Estimates for ideal, clean interfaces

hexagonal Mo2GaC (0001)/rhombohedral KErTe2 (10-14) by ML-estimated r²SCAN+rVV10 (remark: this method failed a lab check: work of separation) => work of separation (WoS) 1.84 J/m²
monoclinic Nb2Se (001)/cubic LaZn (110) by ML-estimated r²SCAN+rVV10 => work of separation (WoS) 1.46 J/m²
double perovskite Ca3WO6 (10-1)/cubic CuBr (110) by ML-estimated r²SCAN+rVV10 => work of separation (WoS) 0.78 J/m²
cubic ThN (100)/hexagonal Nb4AlC3 (0001) by ML-estimated r²SCAN+rVV10 => work of separation (WoS) 2.38 J/m²
Pb(111) on HfN(001) (rock salt structure) by ML-estimated r²SCAN+rVV10 (remark: this method has passed no lab check, and failed one on pairs that react) => interfacial cleavage energy 1.47 J/m²
NaCl-type KH (100)/chalcopyrite CaGeN2 (001) by ML-estimated r²SCAN+rVV10 => work of separation (WoS) 1.08 J/m²
CuAu-I-type MnPt (001)/tetragonal TaO2 (100) by ML-estimated r²SCAN+rVV10 => work of separation (WoS) 2.21 J/m²
cubic ZnS (110)/tetragonal ThOS (001) by ML-estimated r²SCAN+rVV10 => work of separation (WoS) 0.3 J/m²
Ni (111) on a V-terminated V3Si (111) (A15 type) substrate by ML-estimated r²SCAN+rVV10 (remark: this method has passed no lab check, and failed one on pairs that react) => interfacial cleavage energy 4.45 J/m²
double perovskite Ca3WO6 (001)/cubic GaP (110) by ML-estimated r²SCAN+rVV10 => work of separation (WoS) 1.22 J/m²
cubic CoSi (110)/t-HfO2 (100) by ML-estimated r²SCAN+rVV10 (remark: this method failed a lab check: work of separation) => work of separation (WoS) 1.42 J/m²
1:2 ordered perovskite Ba3MgNb2O9 (11-20)/half-Heusler LiAlGe (110) by ML-estimated r²SCAN+rVV10 => work of separation (WoS) 1.2 J/m²
zinc-blende AgI (110)/cubic BAs (110) by ML-estimated r²SCAN+rVV10 => work of separation (WoS) 0.58 J/m²
Pm-3m BaSnO3(110) on P21/c Ca3WO6(001) by ML-estimated r²SCAN+rVV10 => work of separation (WoS) 1.44 J/m²
Pm-3m MgAu(111) on I4/mmm MoSi2(110) by ML-estimated r²SCAN+rVV10 => work of separation (WoS) 2.52 J/m²
P63/mmc C(0001) on Pa-3 PdAs2(111) by ML-estimated r²SCAN+rVV10 => work of separation (WoS) 0.46 J/m²
face-centered cubic Al (100)/orthorhombic Rb2Se3 (010) by ML-estimated r²SCAN+rVV10 (remark: this method failed a lab check: work of separation) => work of separation (WoS) 0.42 J/m²
In (101) on a MoN (10−11) (δ-MoN type) substrate by ML-estimated r²SCAN+rVV10 (remark: this method has passed no lab check, and failed one on pairs that react) => interfacial cleavage energy 2.07 J/m²
P4/mmm TaRu(110) on P63/mmc AgCoO2(0001) by ML-estimated r²SCAN+rVV10 (remark: this method failed a lab check: work of separation) => work of separation (WoS) 2.73 J/m²
trigonal TiSe2 (0001)/orthorhombic CaSO4 (100) by ML-estimated r²SCAN+rVV10 (remark: this method failed a lab check: work of separation) => work of separation (WoS) 0.26 J/m²
face-centered cubic Al (100)/orthorhombic TiGe2 (010) by ML-estimated r²SCAN+rVV10 => work of separation (WoS) 1.92 J/m²
CrSi2-type TaGe2 (10-11)/cubic RbCl (110) by ML-estimated r²SCAN+rVV10 (remark: this method failed a lab check: work of separation) => work of separation (WoS) 0.45 J/m²
orthorhombic Ta5B6 (010)/B2 TbZn (100) by ML-estimated r²SCAN+rVV10 => work of separation (WoS) 4 J/m²
Ag (111) on a Si-terminated Ti3SiC2 (0001) (312 MAX type) substrate by ML-estimated r²SCAN+rVV10 (remark: this method has passed no lab check, and failed one on pairs that react) => interfacial cleavage energy 2.19 J/m²